All results below come from a machine-learned surrogate that estimates what the named method would give; none is a calculation or measurement. Some random noise has been added.

Surrogate hybrid DFT (HSE06) total binding energy (neutral cluster relative to all its separate neutral parts, positive if bound) for a dopant-vacancy complex of composition Be3SeV in diamond cubic Si (Fd-3m): 7.5 eV.
With surrogate DFT (r2SCAN), the relaxed adhesion energy (work per area to split the interface, minimized over which surface keeps the impurity) for the Ir(111)/Al2O3(01-12) (corundum structure) interface after the addition of 3.1e14 atoms/cm² of oxygen (remark: not checked against measurements) is about 0.69 J/m².
Surrogate DFT (r2SCAN) interface segregation energy (referenced to the dopant inside the semiconductor, negative if the best interface site attracts it) for an extra vanadium atom between lattice sites at the Si(110) face beneath a layer of Ni2Ge (Co2Si type) (remark: an idealized interface): about -2.1 eV.
The surrogate DFT (r2SCAN) number for the dopant segregation energy (best interface site relative to the semiconductor interior, negative if the interface is preferred) of a single sulfur interstitial placed at the HfGe2-on-Si(110) interface (remark: an idealized interface) is -3.7 eV.
The entry for the Sn4V complex in Si-I with an interstitial sulfur atom attached records the surrogate hybrid DFT (HSE06) neutral-interstitial binding energy as 3.18 eV.
Here the binding energy for neutral defects (energy cost of separating the pair) for a vanadium interstitial neighboring an Au interstitial in Ge is given by surrogate hybrid DFT (HSE06) as 0.64 eV.
Turning to tellurium on a host lattice site at the interface that Si(110) forms with Ir2Si (remark: an idealized interface), the surrogate DFT (r2SCAN) interfacial segregation energy (energy at the preferred interface site, taking the semiconductor interior as zero) amounts to about -2.34 eV.
